# Approximate values from a learned model for materials that may not exist (not simulated directly)

| compound | method | remark | VBO (first layer − the second layer) [eV] |
|---|---|---|---|
| junction between In0.625Al0.25Ga0.125As and Al0.5625Ga0.4375As0.1875Sb0.8125 (substrate: GaSb(001)) | ML-HSE06 + spin-orbit coupling | this method failed a lab check | -0.3 |